Rough figures, taken from calculations and perturbed at random

compound  symmetry  case  theory  remark  result
monoclinic HfO2  P21/c  S–Lu defect pair (S_O–Lu_Hf)  approximate HSE06 hybrid DFT  a level of Lu_Hf–S_O may be missing  (-1/+1) level's depth below the conduction band minimum 3.03 eV
HfZrO4  Pc  W on Hf's site, an ordered alloy  approximate HSE06 hybrid DFT  some electrons of W_Hf(-3) may be the host's own; some electrons of W_Hf(-4) may be the host's own  (-4/-3) level's depth below the conduction band minimum 0.46 eV